Properties predicted by machine learning for possibly hypothetical materials:

Formula	Functional	Remark	Work of interfacial separation [J/m^2]
MgBe₂N₂ (0001) [P3̄m1] grown on NaCl (100) [Fm3̄m]	ML-r²SCAN+rVV10	this method failed a lab check	0.28
Na (110) [Im3̄m] grown on ZnCr₂O₄ (100) [Fd3̄m]	ML-r²SCAN+rVV10	this method failed a lab check	1.86
Li₃PO₄ (101) [Pnma] grown on PtO₂ (110) [Pnnm]	ML-r²SCAN+rVV10	this method failed a lab check	1.20
Pmmn TaNi3(010) on R-3c AlF3(10-14)	ML-r²SCAN+rVV10	this method failed a lab check	1.13
Na₃Sb (101̄0) [P6₃/mmc] grown on SrMg₂Bi₂ (0001) [P3̄m1]	ML-r²SCAN+rVV10	this method failed a lab check	0.65
La₂O₃ (0001) [P3̄m1] grown on ZnF₂ (110) [P4₂/mnm]	ML-r²SCAN+rVV10	this method failed a lab check	1.09
Ir₂Si (010) [Pnma] grown on GeTe (110) [Fm3̄m]	ML-r²SCAN+rVV10	this method failed a lab check	2.27
NbAs₂ (201̄) [C2/m] grown on Zr₂Si (211) [I4/mcm], lattice match 2	ML-r²SCAN+rVV10	this method failed a lab check	2.90
Pt₂Ge (112̄1) [P6̄2m] grown on La₂SiO₅ (101̄) [P2₁/c]	ML-r²SCAN+rVV10	this method failed a lab check	1.02
YAlO₃ (001) [Pnma] grown on HfO₂ (100) [P4₂/nmc], lattice match 3	ML-r²SCAN+rVV10	this method failed a lab check	2.37
SnNb₂O₆ (100) [C2/c] grown on PbI₂ (0001) [P6₃mc] [4H polytype]	ML-r²SCAN+rVV10	this method failed a lab check	0.21
TbZn (110) [Pm3̄m] grown on K₃AuO (110) [Pm3̄m]	ML-r²SCAN+rVV10	this method failed a lab check	1.04
SrF₂ (110) [Fm3̄m] grown on AlP (110) [F4̄3m]	ML-r²SCAN+rVV10	this method failed a lab check	1.20
Fm-3m Na2O(110) on Fm-3m BaSe(100)	ML-r²SCAN+rVV10	this method failed a lab check	0.54
Ta₂AlC (0001) [P6₃/mmc] grown on SrSnO₃ (110) [Pm3̄m]	ML-r²SCAN+rVV10	this method failed a lab check	3.78
P-43m Cu3NbSe4(110) on P3121 GeO2(10-10)	ML-r²SCAN+rVV10	this method failed a lab check	1.09
C2/m Gd3BiO3(001) on Fm-3m Rh(111)	ML-r²SCAN+rVV10	this method failed a lab check	2.48
Fm-3m ThN(100) on P4/nmm PaAs2(001)	ML-r²SCAN+rVV10	this method failed a lab check	1.86
KCl (100) [Fm3̄m] grown on CaPtO₃ (010) [Cmcm]	ML-r²SCAN+rVV10	this method failed a lab check	0.92
SrSn₂As₂ (0001) [R3̄m] grown on BiNbO₄ (010) [Pnna]	ML-r²SCAN+rVV10	this method failed a lab check	0.36
NbC (100) [Fm3̄m] grown on SrZrO₃ (001) [Pnma]	ML-r²SCAN+rVV10	this method failed a lab check	1.65
OsAs₂ (101) [Pnnm] grown on InF₃ (011̄2) [R3̄c], lattice match 2	ML-r²SCAN+rVV10	this method failed a lab check	0.88
Fm-3m Al(111) on P63/m Ca5P3O12F(0001)	ML-r²SCAN+rVV10	this method failed a lab check	0.51
InSe (0001) [P6₃/mmc] grown on WSe₂ (0001) [P6₃/mmc]	ML-r²SCAN+rVV10	this method failed a lab check	0.26